Surrogate-model predictions

According to ML-estimated HSE06 hybrid DFT, interstitial O next to interstitial vanadium (V, which isn't a vacancy) in α-Al2O3 in R-3c has a complex binding energy for neutral defects (energy released on pairing) of 4.87 eV.

At the surrogate HSE06 level, Nb on Ga's site next to Sr on Ga's site in β-Ga2O3 shows a binding energy (positive if they attract) (Nb_Ga(+1) + Sr_Ga(-1) → Nb_Ga–Sr_Ga(0)) of 0.5 eV.

According to ML-HSE06, the I_O substitutional defect next to the Sc-on-Hf substitution in HfZrO4 in Pc (an ordered alloy) has a binding energy (Fermi level at the conduction band's bottom) of 0.34 eV.

At the estimated HSE06 level, an Ag atom occupying a Hf site next to Te on the O site in HfO2 in Pca21 shows a binding energy of the -4 complex of 0.73 eV.

At the ML-estimated HSE06 level, Sr occupying one Si site with Sn on the Si sublattice as its nearest neighbour in α-quartz SiO2 shows a binding energy, neutral complex from neutral partners of 0.81 eV.

According to ML-estimated HSE06, substitutional P paired with interstitial vanadium in diamond-cubic germanium in Fd-3m has an association energy (P_Ge^{+} + vanadium_i^{0} + e⁻ → (P_Ge-vanadium_i)^{0}, isolated defects minus complex) of 0.45 eV.

At the surrogate HSE06 level, substitutional aluminum on the silicon sublattice paired with substitutional tin on the silicon sublattice in β-Si3N4 shows a binding energy with the Fermi level at the valence band's top of 0 eV.

According to ML-predicted HSE06, a nearest-neighbor pair of Li in place of one Zn atom and a Ga atom occupying a Te site in zinc-blende ZnTe has a binding energy (positive if they attract) (between neutral defects) of 0.92 eV.

At the estimated HSE06 level, Si on W's site next to Sn on W's site in 2H-WSe2 in P63/mmc shows an energy released by the reaction Si_W(0) + Sn_W(0) → Si_W–Sn_W(0) of 0.15 eV.

According to ML-estimated HSE06, Be at an interstitial site immediately neighbouring interstitial Li in wurtzite AlN in P63mc has a binding energy (positive if they attract) (Be_i(0) + Li_i(-1) → Be_i–Li_i(-1)) of 0.8 eV.

According to ML-HSE06, interstitial H next to interstitial N in monoclinic ZrO2 has a Fermi-level-dependent binding energy at mid-gap of 1.02 eV.

According to estimated HSE06, the Lu-on-La substitution and Lu on the La sublattice on neighbouring sites in rhombohedral LaAlO3 in R-3c has a binding energy (positive if they attract) (Lu_La(+1) + Lu_La(+1) → Lu_La–Lu_La(+2)) of 0.11 eV.

At the surrogate HSE06 level, interstitial K as a nearest neighbour of Se at a site normally held by Si in 4H-SiC shows a pair binding energy at total charge 0 of 0.7 eV.

According to estimated HSE06, a Si_N substitution next to a Cu interstitial in wurtzite GaN has a pair binding energy at total charge +1 of 0.94 eV.

At the surrogate HSE06 level, a Cl_i interstitial next to an extra, interstitial lithium atom in bulk hexagonal BN shows a binding energy at E_F = mid-gap of 0.64 eV.

According to ML-HSE06, the first-neighbour pair formed by Se at a site normally held by As and the As monovacancy in zinc-blende GaAs has a binding energy (positive if they attract) (Fermi level at mid-gap) of 0.35 eV.

According to ML-predicted HSE06, a nearest-neighbor pair of a nitrogen interstitial and the oxygen vacancy in wurtzite ZnO in P63mc has a stabilization energy of the pair in v_O(+2) + N_i(-1) → v_O–N_i(+1) of 2.61 eV.

According to ML-predicted HSE06, a nearest-neighbor pair of interstitial chlorine and a vacancy on the oxygen site in rock-salt MgO has a binding energy (positive if they attract) (v_O(0) + Cl_i(0) → v_O–Cl_i(0)) of 1.91 eV.

According to ML-estimated HSE06, a manganese interstitial beside lutetium on the silicon site in silicon has a binding energy when E_F lies at mid-gap of 1.14 eV.

At the ML-predicted HSE06 level, Sn substituting for Si and an extra H atom between lattice sites on neighbouring sites in orthorhombic Si2N2O shows a binding energy (positive if they attract) (Sn_Si(-2) + H_i(-1) → Sn_Si–H_i(-3)) of -0.81 eV.

At the surrogate HSE06 level, an iron atom at an interstitial site next to a hydrogen atom at an interstitial site in C in Fd-3m shows a stabilization energy of the pair in Fe_i(0) + H_i(0) → Fe_i–H_i(0) of 2.69 eV.

According to ML-HSE06, Sr substituting for Al in the first coordination shell of a single Sn atom replacing Al in zinc-blende AlAs has a binding energy (positive if they attract) (Sn_Al(+1) + Sr_Al(+1) → Sn_Al–Sr_Al(+2)) of -0.14 eV.

According to ML-predicted HSE06, the first-neighbour pair formed by the Cl-on-O substitution and substitutional B on the Be site in wurtzite BeO in P63mc has a complex binding energy, B_Be(-4) + Cl_O(+1) → B_Be–Cl_O(-3) of 4.69 eV.

According to ML-predicted HSE06, a nearest-neighbor pair of copper at a boron site and silver substituting for boron in cubic BAs in F-43m has an energy released by the reaction Ag_B(-1) + Cu_B(-2) → Ag_B–Cu_B(-3) of -0.37 eV.